Crystal  Symmetry  System  Method  Remark  Result
rhombohedral Sc₈AsTe₃S₄  R3̄m, #166  -  ML-r²SCAN  -  predicted band gap 0.00 eV
tetragonal Ag₇Cu₂  I4/mmm, #139  -  ML-r²SCAN, quasi-harmonic to first order  -  average linear CTE at 300 K (r2SCAN) 20.0 ×10⁻⁶ K⁻¹
HfH₂ contact on SiGe(001)  -  -  ML-r²SCAN with HSE06 band edges  this method failed a lab check  φ_Bn 0.49 eV
a-SiO₂/(Sr,U)O_x/a-HfO₂ (Sr:U = 50:50 in the interlayer)  -  -  ML-r²SCAN  a learned potential made the glass; this method failed a lab check; the HfO2 is largely crystalline  threshold voltage shift -0.481 V
crystalline TiC gate on HfSiO₄  -  -  ML-r²SCAN  a learned potential made the glass; this method failed a lab check  effective gate work function φ_m,eff 5.04 eV
amorphous Cr76Ti24 oxide  -  -  ML-r²SCAN+rVV10  a learned potential made the glass  tensile modulus 51.0 GPa
P₀.₃₇Al₀.₃₃Zn₀.₃Ox glass  -  -  ML-r²SCAN with HSE06's shift  a learned potential made the glass; this method failed a lab check  predicted Tauc gap 5.14 eV
orthorhombic MgSrTe₂  Pnma, #62  -  ML-r²SCAN  -  r2SCAN-calculated ε_inf 6.11
rhombohedral Ni₉Y₂Zr (112̄0) surface  R3̄m, #166  -  ML-r²SCAN  -  surface energy σ 2.00 J m-2
rhombohedral NbCrMn₂O₆  R3, #146  absolute temperature 300 K  ML-r²SCAN+U  -  isotopically pure lattice thermal conductivity 6.6 W/m·K
Sr₀.₅Ca₀.₅SnO₃/La₀.₅Y₀.₅ScO₃, coherently strained to (001)-oriented NdGaO₃  -  -  an ML model of a dielectric-dependent hybrid with spin–orbit coupling  this method failed a lab check  VBO (Sr₀.₅Ca₀.₅SnO₃ − La₀.₅Y₀.₅ScO₃) -0.92 eV
cubic magnesium selenide  Fm3̄m, #225  H interstitial defect (Hᵢ)  ML-r²SCAN with HSE06 band edges  further charges may be stable  trap level E_t − E_v (0/+) 1.87 eV
monoclinic CeK₂Br₄Cl₂  C2/m, #12  -  ML-r²SCAN  -  r2SCAN-calculated ε_inf 3.26
orthorhombic In₅AgS₈  Cmme, #67  -  ML-HSEsol  -  predicted band gap 1.07 eV
tetragonal Mo₂ZnK₂O₈  P4̄, #81  O self-interstitial (Oᵢ)  ML-r²SCAN with HSE06 band edges  further charges may be stable  trap level E_t − E_v (−/0) 3.50 eV
InAsP (P fraction 0.4375)/In₀.₁₂₅Al₀.₆₂₅Ga₀.₂₅As₀.₅Sb₀.₅, coherently strained to (001)-oriented InP  -  -  ML-HSE06 with spin–orbit coupling  this method failed a lab check  VBO (InAs₀.₅₆₂₅P₀.₄₃₇₅ − In₀.₁₂₅Al₀.₆₂₅Ga₀.₂₅As₀.₅Sb₀.₅) -0.26 eV